Output of a DFT surrogate for real and hypothetical materials

ML-r²SCAN+rVV10 with HSE06 band edges run on InP(100)/Ta₃N₅(001) heterointerface finished: band offset VBM(InP) − VBM(Ta₃N₅) = 0.93 eV
ML-HSE06, on the structure from r²SCAN run on orthorhombic LaY₃N₄ in Pmn2₁, No. 31 finished: HSE06 electronic dielectric constant = 5.82
ML-r²SCAN with HSE06 band edges run on Ti3Ir on AlGaN2(10-10) (remark: this method failed a lab check) finished: Φ_Bn = 1.53 eV
ML-r²SCAN+U run on monoclinic Ni₃O₄ in P2/m, No. 10 finished: hole effective mass = 2.06 m0
ML-r2SCAN run on tetragonal RaSrGe₂O₆ in I4mm, No. 107, neutral Ge vacancy, Ge-rich finished: E_f = 7.84 eV
ML-r²SCAN+U+rVV10 run on FeBrCl5 in C2/c finished: conduction-band effective mass = 2.05 m0
ML-r2SCAN run on triclinic CdGeAsP in P1̄, No. 2, absolute temperature 300 K finished: κ_L (isotopically pure) = 7.1 W/(m K)
ML-r²SCAN+rVV10 run on trigonal ZnTe₂ in P3̄m1, No. 164, (Zn_Te + Te_Zn) defect complex, charge: 0 finished: energy required to interchange two atoms on nearby lattice sites = 1.36 eV